Source of all values: a machine-learned model estimating the named method's output, not calculations or measurements. Some random noise has been added.

Note on Ta(110) on TiAl-terminated antiperovskite-type Ti3AlN(001) with 3.0 Si atoms per square nanometre between them (remark: this method has passed no lab check, and failed one on pairs that react): relaxed separation work (lower of the values for leaving the impurity on the film or on the substrate) with surrogate r²SCAN+rVV10 is about 3.69 J/m².
Surrogate HSE06 hybrid DFT predicts the binding energy (positive if they attract) (between neutral defects) for the Al-O pair (Al_i–O_i) in Cu2O (Pn-3m) to be about 2.7 eV.
Based on surrogate HSE06 hybrid DFT, the total vacancy-dopant binding energy for a vacancy whose nearest neighbours include one Be and one N in diamond-cubic germanium (Fd-3m) (remark: all defects neutral) is estimated at 2.2 eV.
Property: segregation energy (dopant energy at the best interface site minus that inside the semiconductor); system: Bi at a site normally held by Si at the interface that Si(001) forms with Sc0.9Hf0.1O1.55 (remark: an idealized interface; a learned potential made the glass); surrogate r2SCAN meta-GGA value: about -0.5 eV.
Q: What is the surrogate HSE06 hybrid DFT complex binding energy (neutral pair from neutral constituents, isolated defects minus complex) for the antimony-titanium pair (Sb_O–Ti_Si) in O4 Si1 Zr1 (No. 141)? A: about 0.6 eV.
For a vacant site bordered by four Zn in substitutional positions in elemental silicon-I after capturing a single Co interstitial, surrogate HSE06 hybrid DFT gives the capture energy (drop in energy on adding one neutral interstitial to the neutral cluster) as 1.95 eV.
The surrogate HSE06 hybrid DFT full dissociation energy (cost of separating the cluster into a vacancy and individual dopants, all neutral) for a single MgBeV defect in diamond-cubic Ge (Fd-3m) is 2.3 eV.
Surrogate r2SCAN meta-GGA | the PdGa/Si(111) interface with the Sn_Si substitutional defect (remark: an idealized interface) | dopant segregation energy (positive if the dopant prefers the semiconductor interior to every interface site) | -0.9 eV
The surrogate HSE06 hybrid DFT value of the binding energy (positive if they attract) (between neutral defects) for interstitial Li next to interstitial Ru in alpha-quartz GeO2 (P3121) is 0.68 eV.
Surrogate HSE06 hybrid DFT | a pair made of a Sb dopant on a Si site and a Re dopant on a Ge site (Sb_Si–Re_Ge) in zinc-blende GeSi (F-43m, #216, ordered alloy structure) | binding energy (energy cost of separating the pair) for neutral pair from neutral constituents | 0.95 eV
Turning to Ti at an interstitial site bound to the Bi2V cluster in diamond-cubic Ge (remark: all defects neutral), the surrogate HSE06 hybrid DFT interstitial-to-cluster binding energy amounts to 2.4 eV.
For the relaxed work of separation of a film of W(110) on TaN-terminated TaN(10-11) (tungsten carbide type) with H at an areal density of 4.4 nm^-2 at the interface (remark: not checked against measurements), surrogate r2SCAN meta-GGA yields about 3.18 J/m².
As for Cu on Sc's site next to Sb on Sc's site in cubic Sc2O3 (Ia-3), the binding energy (positive if they attract) (between neutral defects) with surrogate HSE06 hybrid DFT comes out at 5.21 eV.
The surrogate r2SCAN meta-GGA functional places the segregation energy (minimum dopant energy over interface sites minus its energy within the semiconductor) for an interface between NbO and Ge(111) containing Nb at an interstitial site (remark: an idealized interface) at -4.09 eV.
Modelling the C interstitial at the buried interface of LaIr2 (relaxed from COD 2310884)-covered Ge(001) (remark: an idealized interface) with surrogate r2SCAN meta-GGA, one finds that the solute segregation energy (energy with the dopant at its preferred interface site less that with it in the semiconductor) is about -3.70 eV.
The surrogate r²SCAN+rVV10 value of the relaxed work of separation (impurity left on the energetically preferred surface) for a film of Rh(001) on bixbyite-type Sc2O3(110) with S at an areal density of 5.9 nm^-2 at the interface (remark: this method failed a lab check: a work of adhesion's change between two substrates) is 0.8 J/m².
